Machine-learning estimates, not calculations

ML-r2SCAN+rVV10 predicts that HfTe₃(001) covered by TaN(10-10) [P-62m] has a work of interfacial separation of 1.86 J m⁻².
ML-r2SCAN+rVV10 gives Rb₂Te(110) covered by Dy₂O₂Te(103) a work of interfacial separation of 0.4 J m⁻².